* Mo2P9Pd3Si4 (Imm2, orthorhombic): ML-DFT-r2SCAN modulus of rigidity (G) 75 GPa
* amorphous Sn0.6Al0.4O1.8 gate dielectric on GaN: ML-r2SCAN with hybrid band edges (remark: a learned potential made the glass; this method failed a lab check) electron barrier height -0.41 eV
* amorphous arsenic-sulfur (25 at.% As and 75 at.% S): ML-r2SCAN+D3 (remark: a learned potential made the glass) formation energy per atom (ΔEf) 0.00 eV atom⁻¹
* Mg2P4SiSn (I-4, tetragonal), V_Sn center: ML-r2SCAN with HSE06 band edges (remark: further charges may be stable) (0/+1) charge transition level above the VBM 1.10 eV
* Bi3Ca2K3MgS9 (C2/m, monoclinic): ML-r2SCAN+rVV10 estimated Eg 2.19 eV
* C8K12N2O8Zn (P21/c, monoclinic): ML-r2SCAN+rVV10 electron band mass 1.85 mₑ
* LaScO3(001) (orthorhombic perovskite structure) with an Au(001) overlayer: ML-r2SCAN+rVV10 (remark: this method failed a lab check) work of interfacial separation per unit area 1.00 J/m^2
* a-SiO2/a-HfO2 interface with Mg–Al oxide interlayer (cation ratio 75:25): ML-DFT-r2SCAN (remark: a learned potential made the glass; this method failed a lab check; the HfO2 is largely crystalline) threshold voltage shift ΔVth -0.254 V
* Pd7S2 (Pmmm, orthorhombic): ML-DFT-r2SCAN (remark: without LO-TO splitting) top zone-centre optical mode 340 cm^-1
* As2K8Se (Immm, orthorhombic): ML-r2SCAN+rVV10 (remark: without LO-TO splitting) top zone-centre optical mode 175 cm^-1
* O16TcZn15 (Cm, monoclinic), (001) facet: ML-DFT-r2SCAN surface energy per unit area 1.00 J/m^2
* Y2Lu7Sc7Au16S32 (R-3m): ML-DFT-r2SCAN static dielectric constant ε0 11.5